Surrogate-model predictions

{"formula": "rutile GeO2", "sg": "P4_2/mnm, no. 136", "case": "C_O–C_O", "xc": "surrogate HSE06", "binding energy (positive if they attract) (C_O(+1) + C_O(+2) → C_O–C_O(+3)) [eV]": 4.54}